# Properties predicted by machine learning

When CaCuS2Sn (Pm) is calculated with ML-r2SCAN+rVV10, the energy of formation is -1.1 eV/atom.

We ran ML-r2SCAN+U on HgMgO8S2 (R-3) (remark: without LO-TO splitting) and found that its top optical phonon is 1210 cm-1.

When Pr22ThOs7Tl4 (P63mc) is calculated with ML-DFT-r2SCAN, the energy of formation is -0.2 eV/atom.

We ran ML-DFT-r2SCAN on CaMgGeSiN4 (I-4) and found that its shear modulus is 81 GPa.

We ran ML-r2SCAN, quasi-harmonic to first order on Al4CuGe2La2Pt (I4/mmm) and found that its mean linear thermal expansion at 300 K by r2SCAN is 11 10⁻⁶/K.

We ran ML-DFT-r2SCAN on the (011) surface of C10H5F5Fe (P2_1/m) (from the bulk band edges) and found that its ionization energy is 5.6 eV.

When amorphous Si84Sc16 oxynitride with 28% N is calculated with ML-DFT-HSE06 (remark: a learned potential made the glass), the predicted gap with tail states is 4.4 eV.

We ran ML-r2SCAN+U on AgFe2La2O12Si2Sr (P1) and found that its shear modulus is 63 GPa.